SeMo₂O₈ [P-31c], Se–Mo exchange defect, charge: 0 by ML-r2SCAN+rVV10 -> total energy change on exchanging the positions of two nearby atoms 1.79 eV
a-(ZnO)₀.₅₇₁(WO₃)₀.₂₇₅(In₂O₃)₀.₀₅₈(SiO₂)₀.₀₉₅ by ML-r2SCAN (remark: a learned potential made the glass) -> total dielectric constant (electronic + ionic) 12.0
Ga₀.₉₃₇₅Al₀.₀₆₂₅As/GaP₀.₁₂₅As₀.₈₇₅ interface, strained to In₀.₅Al₀.₅As (001) by ML-HSE06 + spin-orbit coupling (remark: this method failed a lab check) -> conduction-band edge of the second layer above that of the first layer 0.04 eV
SrPd₂SnBi [P4/nmm] by ML-r2SCAN -> predicted E_g 0.00 eV
W [Im-3m], dilute Se solute by ML-r2SCAN -> solution energy relative to the elemental solute 3.00 eV
a-Si₀.₆Al₀.₂₅Zr₀.₁B₀.₀₅O₀.₈₃N₀.₆₈ by ML-r2SCAN+rVV10 (remark: a learned potential made the glass) -> gravimetric density 3.12 g/cc
Cu₃NbTe₄ [P-43m], O_Te defect, Δμ at the growth limit of lowest defect ΔH_f by ML-r2SCAN+rVV10 with HSE06 band edges (remark: further charges may be stable) -> formation energy for E_F in the middle of the band gap 1.97 eV
AlAs/Al₀.₈₁₂₅Ga₀.₁₈₇₅As₀.₈₇₅Sb₀.₁₂₅ interface, strained to In₀.₁₂₅Al₀.₈₇₅As (001) by ML-HSE06 + spin-orbit coupling (remark: this method failed a lab check) -> conduction-band edge of the second layer above that of the first layer 0.13 eV
KPbF3 [Amm2] by ML-HSE06 -> predicted E_g 4.94 eV
Cu₂ZnSiTe₄(110) (I-42m) on top of Sb₂Te₃(0001) (R-3m) by ML-r2SCAN+rVV10 with HSE06 band edges -> valence-band edge of the film above that of the substrate 0.01 eV
CsYCdS3 [Cmcm] by ML-HSE06 -> electronic contribution to the dielectric constant 4.39
SrMnFeAs2 [I-4m2], (001) surface by ML-r2SCAN -> r²SCAN adsorption energy of H 0.17 eV
Tl₂Te₂S₅ [P2₁/c], Te–Tl exchange defect, charge: 0 by ML-r2SCAN+rVV10 -> total energy change on exchanging the positions of two nearby atoms 0.79 eV
a-Ga₂O₃–In₂O₃–ZnO (32.8 mol% Ga₂O₃, 31.1 mol% In₂O₃, 36.1 mol% ZnO) by ML-r2SCAN (remark: a learned potential made the glass) -> total dielectric constant (electronic + ionic) 13.8
ordered MnCd₀.₅Hg₀.₅Sb₂ [P1] by ML-r2SCAN -> shear modulus 16.2 GPa
SrAgRh₂Ge₂ [P4mm] by ML-r2SCAN -> formation enthalpy -0.61 eV atom⁻¹
Fm-3m CoSi2(110) on P4mm BaTiO3(100) by ML-r2SCAN+rVV10 with HSE06 band edges (remark: this method failed a lab check) -> electron injection barrier 0.25 eV
HfRh₃/Ge(111) by ML-r2SCAN -> interfacial energy 0.19 J m⁻²
NaCl(100) (Fm-3m) on top of Cu₂HgSiTe₄(001) (I-42m) by ML-r2SCAN+rVV10 with HSE06 band edges -> valence-band edge of the film above that of the substrate -3.43 eV
Mo(110) deposited on BiOCl(001) by ML-r2SCAN+rVV10 with HSE06 band edges -> electron injection barrier -0.10 eV
Fe4Ni5Rh4 [P-3m1] by ML-r2SCAN -> intrinsic resistivity at 300 K 7.8 uOhm cm
InP/CdSe₀.₃₇₅S₀.₆₂₅ interface, strained to InP (001) by ML-HSE06 + spin-orbit coupling (remark: this method failed a lab check) -> conduction-band edge of the second layer above that of the first layer -0.26 eV
1L GaS in contact with Zn(10-10) by ML-r2SCAN+rVV10 with HSE06 band edges (remark: this method failed a lab check) -> electron injection barrier 0.74 eV
La₂MgTiO₆(111) surface [P2₁/c], from the bulk band edges by ML-HSE06 -> ionization energy 7.18 eV